Estimates for ideal, clean interfaces

At the ML-predicted r2SCAN+rVV10 level, a film of monoclinic Ga4GeO8(20-1) on cubic InSb(111)A shows a work of separation of 0.63 J/m².
At the ML-predicted r2SCAN+rVV10 level, a film of cubic ScNi2(100) on hexagonal V2AlC(0001) shows a work of separation of 4.41 J/m².
According to ML-predicted r2SCAN+rVV10, I4/mmm Ba2ZrO4(110) on I4/mmm Rb2HgO2(001) has a work of separation of 0.31 J/m².
At the ML-predicted r2SCAN+rVV10 level, Al(001)/HfO2(001) (tetragonal zirconia structure) (remark: this method failed a lab check: a work of adhesion's change between two substrates) shows a work of separation of 1.13 J/m².
According to ML-predicted r2SCAN+rVV10, a film of cubic ScPt3(100) on tetragonal Hf3Ge(100) has a work of separation of 5 J/m².
According to ML-predicted r2SCAN+rVV10, a film of cubic La(110) on tetragonal ZrH2(112) has a work of separation of 2.11 J/m².
At the ML-predicted r2SCAN+rVV10 level, I4/mcm Co2B(211) on Pnma Ni2Si(100) shows a work of separation of 4.55 J/m².
At the ML-predicted r2SCAN+rVV10 level, a film of tetragonal Ti5Se4(110) on orthorhombic ScGe2(010) shows a work of separation of 1.34 J/m².